Estimated by a model fitted to DFT

According to ML-estimated r²SCAN+rVV10, Pd(111) on top of IrO2(100) has an ideal work of separation (W_sep) of 2.25 J m⁻².
At the ML-estimated r²SCAN+rVV10 level, HfGe2(010) on top of Cu3VS4(110) (remark: this method failed a lab check: work of separation) shows an ideal work of separation (W_sep) of 1.23 J m⁻².